Estimates, from a fitted model

# ML-estimated heat conductivity [W/(m K)]; ML-estimated Debye temperature [K]; ML-estimated volume per atom [Å³]; ML-estimated highest phonon frequency [cm^-1]; ML-estimated polycrystalline bulk modulus [gigapascals]
Ag₃Te₃Sb | 0.280 111 28 173 25.2
Tl₂In₂NiS₅ | 0.82 187 24 347 32.7
EuSiTe2O7 | 2.34 343 13.9 938 75
HfLi2O6W | 3.32 457 10.7 900 125
Pt₇Se₂ | 8.9 192 16.1 226 182
LiLaSeO | 3.43 315 18.9 516 65
Nd0.8Ba0.2Cu1.06As2 | 8.6 266 20 211 78
Ga2CuS4 | 3.14 306 19.8 378 60